Machine-learning estimates, not calculations

1. theta-Al2O3 (C2/m), As on O's site next to Re on Al's site: ML-predicted HSE06 (remark: shallow levels aren't counted) (3+/2+) charge transition level above the VBM 1 eV